Estimated by a model fitted to DFT

{"formula": "orthorhombic TiSi(210)/tetragonal ZrH2(112) junction", "xc": "surrogate r2SCAN+rVV10", "ideal work of separation (W_sep) [J/m²]": 2.4}
{"formula": "Re(0001) deposited on TaN-terminated TaN(10−11) (tungsten carbide type)", "xc": "surrogate r2SCAN+rVV10", "remark": "this method has passed no lab check, and failed one on pairs that react", "separation work [J/m²]": 4.07}